Estimated by a model fitted to DFT

BaMoO<sub>3</sub>(100) [Pm-3m] covered by Ti<sub>3</sub>InN(100) [Pm-3m]; surrogate r2SCAN+rVV10; work per unit area to separate the interface into two free surfaces 5 J m-2
Immm V3B4(110) on P63/mmc Co(10-10); surrogate r2SCAN+rVV10; work per unit area to separate the interface into two free surfaces 4.39 J m-2
Cu<sub>3</sub>VS<sub>4</sub>(100) [P-43m] covered by LiCl(100) [Fm-3m]; surrogate r2SCAN+rVV10; work per unit area to separate the interface into two free surfaces 0.45 J m-2
BaS(100) [Fm-3m] covered by V<sub>3</sub>S(110) [I-42m]; surrogate r2SCAN+rVV10 (remark: this method failed a lab check: work of separation); work per unit area to separate the interface into two free surfaces 0.98 J m-2
Pa-3 CuS2(100) on I41/a BaWO4(001); surrogate r2SCAN+rVV10 (remark: this method failed a lab check: work of separation); work per unit area to separate the interface into two free surfaces 0.56 J m-2
P4/mmm FePt(101) on P63mc InN(0001)A; surrogate r2SCAN+rVV10 (remark: this method failed a lab check: work of separation); work per unit area to separate the interface into two free surfaces 2.62 J m-2
P63/mmc Cr2AlC(10-10) on Cmcm BaPdS2(110); surrogate r2SCAN+rVV10 (remark: this method failed a lab check: work of separation); work per unit area to separate the interface into two free surfaces 1.04 J m-2
Mo<sub>2</sub>B(001) [I4/mcm] covered by BaMoO<sub>3</sub>(100) [Pm-3m]; surrogate r2SCAN+rVV10; work per unit area to separate the interface into two free surfaces 4.43 J m-2
W<sub>5</sub>Si<sub>3</sub>(100) [I4/mcm] covered by Nb<sub>2</sub>B<sub>3</sub>(010) [Cmcm]; surrogate r2SCAN+rVV10; work per unit area to separate the interface into two free surfaces 2.92 J m-2
MoO<sub>2</sub>(001) [P4<sub>2</sub>/mnm] covered by SrMg(110) [Pm-3m]; surrogate r2SCAN+rVV10; work per unit area to separate the interface into two free surfaces 1.93 J m-2
CaAgAs(0001) [P-62m] covered by LaSeF(0001) [P6<sub>3</sub>/mmc]; surrogate r2SCAN+rVV10; work per unit area to separate the interface into two free surfaces 1.11 J m-2
P63/mmc Hf3Al3C5(0001) on I41/amd YPO4(110); surrogate r2SCAN+rVV10 (remark: this method failed a lab check: work of separation); work per unit area to separate the interface into two free surfaces 1.74 J m-2
Ag(100) [Fm-3m] covered by LiZn(100) [Fd-3m]; surrogate r2SCAN+rVV10; work per unit area to separate the interface into two free surfaces 1.8 J m-2
TbZn(100) [Pm-3m] covered by ZrNi<sub>3</sub>(10-10) [P6<sub>3</sub>/mmc]; surrogate r2SCAN+rVV10; work per unit area to separate the interface into two free surfaces 3.63 J m-2
Cu<sub>2</sub>HgGeS<sub>4</sub>(110) [I-42m] covered by YSi<sub>2</sub>(001) [I4<sub>1</sub>/amd]; surrogate r2SCAN+rVV10 (remark: this method failed a lab check: work of separation); work per unit area to separate the interface into two free surfaces 1.25 J m-2
Cu<sub>3</sub>Al(100) [Pmmn] covered by LaZn(110) [Pm-3m]; surrogate r2SCAN+rVV10; work per unit area to separate the interface into two free surfaces 2.43 J m-2
P63mc InN(11-20) on I-42d MgGeAs2(001); surrogate r2SCAN+rVV10; work per unit area to separate the interface into two free surfaces 2.21 J m-2
film of Ca(001) on Co2Si-type Ni<sub>2</sub>Si(210); surrogate r2SCAN+rVV10 (remark: this method has passed no lab check, and failed one on pairs that react); reversible work per unit area to separate the interface into two free surfaces 2.31 J m-2
Al(111) on VSi-ended V3Si(001) (A15 structure); surrogate r2SCAN+rVV10 (remark: this method has passed no lab check, and failed one on pairs that react); reversible work per unit area to separate the interface into two free surfaces 3.25 J m-2
Na(110) on Hf-ended SrHfO3(010) (orthorhombic perovskite structure); surrogate r2SCAN+rVV10 (remark: this method failed a lab check: a work of adhesion's change between two substrates); reversible work per unit area to separate the interface into two free surfaces 0.72 J m-2
CaHBr(001) [P4/nmm] covered by InGa<sub>3</sub>N<sub>4</sub>(010) [Cm] [wurtzite (11-20)]; surrogate r2SCAN+rVV10; work per unit area to separate the interface into two free surfaces 0.54 J m-2
MnO(100) [Fm-3m] covered by CoAl(110) [Pm-3m]; surrogate r2SCAN+rVV10 (remark: this method failed a lab check: work of separation); work per unit area to separate the interface into two free surfaces 1.41 J m-2
SrSnO<sub>3</sub>(010) [Pnma] covered by PrPt<sub>2</sub>(100) [Fd-3m]; surrogate r2SCAN+rVV10 (remark: this method failed a lab check: work of separation); work per unit area to separate the interface into two free surfaces 3.44 J m-2
MgSe(100) [Fm-3m] covered by BaS(100) [Fm-3m]; surrogate r2SCAN+rVV10; work per unit area to separate the interface into two free surfaces 0.45 J m-2